Machine-learning estimates for real and hypothetical materials (not simulated directly):

Compound & Symmetry & Theory & Result \\
\hline
BaLa2MgO5 & Cmmm & ML-r2SCAN, quasi-harmonic to first order & average linear CTE at room temperature (r2SCAN) 12.9 ×10⁻⁶ K⁻¹ \\
BiCe₄Ca₂Cs₃O₁₅ & C2, #5 & ML-r2SCAN, quasi-harmonic to first order & average linear CTE at room temperature (r2SCAN) 11.5 ×10⁻⁶ K⁻¹ \\
Ti$_{3}$CaN$_{4}$ & Pm$\bar{3}$m, No. 221 & ML-r2SCAN, quasi-harmonic to first order & average linear CTE at room temperature (r2SCAN) 10.7 ×10⁻⁶ K⁻¹ \\
CaAlNpO6 & P-31c & ML-r2SCAN, quasi-harmonic to first order & average linear CTE at room temperature (r2SCAN) 8.0 ×10⁻⁶ K⁻¹ \\
SrCdSi & P-6m2 & ML-r2SCAN & orientation-averaged linear expansion coefficient α(300 K) 14.7 ×10⁻⁶ K⁻¹ \\
GaRhTiMg & F$\bar{4}$3m, No. 216 & ML-r2SCAN, quasi-harmonic to first order & average linear CTE at room temperature (r2SCAN) 11.6 ×10⁻⁶ K⁻¹ \\
CrCo & R-3c & ML-r2SCAN, quasi-harmonic to first order & average linear CTE at room temperature (r2SCAN) 12.3 ×10⁻⁶ K⁻¹ \\
Mo$_{6}$Ag$_{3}$In$_{3}$C$_{2}$ & R$\bar{3}$m, No. 166 & ML-r2SCAN & orientation-averaged linear expansion coefficient α(300 K) 11.0 ×10⁻⁶ K⁻¹ \\